Estimated by a model fitted to DFT

With ML-r2SCAN+rVV10, we obtain for cubic FeNi<sub>3</sub> (111) grown on tetragonal Ba<sub>2</sub>Nb<sub>5</sub>O<sub>9</sub> (001) a work of separation of 2 J/m2.

Calculations on cubic VTc (110) grown on orthorhombic Nb<sub>3</sub>B<sub>4</sub> (001) with ML-r2SCAN+rVV10 yield a work of separation of 4.7 J/m2.

Calculations on cubic GaP (100) grown on cubic CdO (100) with ML-r2SCAN+rVV10 yield a work of separation of 1.2 J/m2.

With ML-r2SCAN+rVV10, we obtain for P63/mcm Nb5N6(0001) on Fd-3m LuRh2(111) a work of separation of 4.5 J/m2.

Calculations on R-3m Bi(0001) on 4H SiC(10-10) with ML-r2SCAN+rVV10 (remark: this method failed a lab check: work of separation) yield a work of separation of 1.2 J/m2.

Calculations on tetragonal MnIr (110) grown on cubic ZnSe (111)A with ML-r2SCAN+rVV10 (remark: this method failed a lab check: work of separation) yield a work of separation of 1.8 J/m2.

Calculations on cubic Ba<sub>3</sub>SnO (111) grown on hexagonal TaS<sub>2</sub> (0001) with ML-r2SCAN+rVV10 yield a work of separation of 1.9 J/m2.

Calculations on Cmce Ga(111) on P63/mmc Hf(0001) with ML-r2SCAN+rVV10 yield a work of separation of 3.3 J/m2.

With ML-r2SCAN+rVV10, we obtain for cubic ScPt (111) grown on cubic Ta (100) a work of separation of 4 J/m2.

With ML-r2SCAN+rVV10, we obtain for cubic LuS (100) grown on tetragonal Ba<sub>4</sub>Sb<sub>2</sub>O (001) (remark: this method failed a lab check: work of separation) a work of separation of 0.6 J/m2.

With ML-r2SCAN+rVV10, we obtain for a film of Fe (110) on C49-structured TiSi<sub>2</sub> (111) (remark: this method has passed no lab check, and failed one on pairs that react) a work of separation of 4 J/m2.

Calculations on hexagonal Zn (0001) grown on tetragonal CoPt (100) with ML-r2SCAN+rVV10 yield a work of separation of 3.5 J/m2.